Values estimated by a neural network for possibly hypothetical materials (not first-principles results).

Calculations on Rb6Gd2Zr2Cl2O9 (#92) with ML-r²SCAN and HSE06 yield a size of hydrostatic d of 0.00 pC/N. With ML-r²SCAN and PBEsol+U, we obtain for NaHfCuAg2SnS5 (#146) a size of hydrostatic d of 7.82 pC/N. With ML-r²SCAN and HSE06, we obtain for Sc4BeAl2NiSe13 (#1) a size of hydrostatic d of 6.71 pC/N. Calculations on RaLuCuFeO5 (P4mm) with ML-r²SCAN+U and HSE06 yield a size of hydrostatic d of 20.17 pC/N. With ML-r²SCAN and HSE06, we obtain for CuZrGeO5 (#19) a size of hydrostatic d of 0.03 pC/N. With ML-r²SCAN, we obtain for SrZnSeS (#36) a size of hydrostatic d of 2.22 pC/N. With ML-r²SCAN, we obtain for BiCoTeO6 (#149) a size of hydrostatic d of 0.00 pC/N. Calculations on SrIrTeO6 (#149) with ML-r²SCAN yield a size of hydrostatic d of 0.00 pC/N. With ML-r²SCAN+rVV10 and r²SCAN, we obtain for Ag3TaSe2Te2 (#35) a size of hydrostatic d of 0.84 pC/N. With ML-r²SCAN, we obtain for Ag2CdSiSe4 (Imm2) a size of hydrostatic d of 0.43 pC/N. Calculations on Sn3(PO4)H3 (R3) with ML-r²SCAN yield a size of hydrostatic d of 20.59 pC/N. With ML-r²SCAN+U and HSE06, we obtain for CaLa3Mo4O14 (calcium lanthanum molybdenum oxide) (#5) a size of hydrostatic d of 0.46 pC/N. Calculations on Ti3Pt4Bi2Sb2 (I-42m) with ML-r²SCAN yield a size of hydrostatic d of 0.02 pC/N. Calculations on ScAsO3 (#160) with ML-r²SCAN yield a size of hydrostatic d of 3.91 pC/N. With ML-r²SCAN+rVV10 and r²SCAN, we obtain for SrCdPoS (#156) a size of hydrostatic d of 3.30 pC/N. Calculations on Ba5(BO3)3Br (C2221) with ML-r²SCAN yield a size of hydrostatic d of 0.00 pC/N. With ML-r²SCAN+rVV10 and r²SCAN, we obtain for ZnTe8O14 (#4) a size of hydrostatic d of 4.54 pC/N. Calculations on FeGe2RuO8 (#1) with ML-r²SCAN+U and HSE06 yield a size of hydrostatic d of 1.32 pC/N. Calculations on tellurium disulfide (TeS2) (#4) with ML-r²SCAN+rVV10 and r²SCAN yield a size of hydrostatic d of 36.21 pC/N. With ML-r²SCAN, we obtain for SrPdWO6 (strontium palladium tungsten oxide) (#149) a size of hydrostatic d of 0.01 pC/N. Calculations on CdPoTeO6 (P-421m) with ML-r²SCAN+rVV10 and r²SCAN yield a size of hydrostatic d of 0.15 pC/N. Calculations on BeCrP2O7 (#143) with ML-r²SCAN+U and HSE06 yield a size of hydrostatic d of 1.51 pC/N. Calculations on LiMg2InTe4 (I-42m) with ML-r²SCAN+rVV10 and r²SCAN yield a size of hydrostatic d of 0.00 pC/N. With ML-r²SCAN+U and HSE06, we obtain for AlVP4WO17 (Cm) a size of hydrostatic d of 1.73 pC/N. With ML-r²SCAN+U and PBEsol+U, we obtain for Fe3MnSe4 (iron manganese selenide) (#215) a size of hydrostatic d of 0.15 pC/N. Calculations on MgMnGa4Te8 (P-421m) with ML-r²SCAN+rVV10 and HSE06 yield a size of hydrostatic d of 0.00 pC/N. With ML-r²SCAN, we obtain for Y6Al2GeS14 (#143) a size of hydrostatic d of 14.53 pC/N. With ML-r²SCAN, we obtain for BaTa2N4 (Cc) a size of hydrostatic d of 25.44 pC/N. With ML-r²SCAN, we obtain for Rb2LiAsO4 (#36) a size of hydrostatic d of 0.48 pC/N. Calculations on Ba5OTe4 (#79) with ML-r²SCAN+rVV10 and r²SCAN yield a size of hydrostatic d of 4.61 pC/N. Calculations on Sr2HfZrN4 (strontium hafnium zirconium nitride) (#99) with ML-r²SCAN yield a size of hydrostatic d of 0.70 pC/N. Calculations on Fe3H4KCl7O (P21) with ML-r²SCAN+rVV10 and r²SCAN yield a size of hydrostatic d of 1.98 pC/N.